Output of a DFT surrogate for real and hypothetical materials (not first-principles results):

[ML-r2SCAN] Ag10As3Cu5O20P2 (space group P-1): electron band mass = 0.72 m_e